Predictions of a model fitted to DFT for known or invented materials (not calculations):

1. monoclinic LiInSe₂O₈ (C2/m): ML-r2SCAN + spin-orbit coupling band gap E_g including spin-orbit coupling (r2SCAN) 3.18 eV
2. cubic Ba₃SbP (Pm-3m): ML-r2SCAN + spin-orbit coupling band gap E_g including spin-orbit coupling (r2SCAN) 0.33 eV
3. tetragonal magnesium silicon arsenide (MgSiAs₂) (I-42d): ML-r2SCAN + spin-orbit coupling band gap E_g including spin-orbit coupling (r2SCAN) 1.44 eV
4. monoclinic CdCuKTe₂ (P2/c): ML-r2SCAN + spin-orbit coupling band gap E_g including spin-orbit coupling (r2SCAN) 1.59 eV
5. cubic Mg₄As₂S (Fd-3m): ML-r2SCAN + spin-orbit coupling band gap E_g including spin-orbit coupling (r2SCAN) 1.81 eV
6. Rb3Ag(CO3)2 (P-3m1): ML-r2SCAN + spin-orbit coupling band gap E_g including spin-orbit coupling (r2SCAN) 2.64 eV
7. triclinic Si₁₄H₁₈N₄O₂ (P-1): ML-r2SCAN + spin-orbit coupling band gap E_g including spin-orbit coupling (r2SCAN) 2.96 eV
8. La2PdS3 (Pnma): ML-r2SCAN + spin-orbit coupling band gap E_g including spin-orbit coupling (r2SCAN) 0.71 eV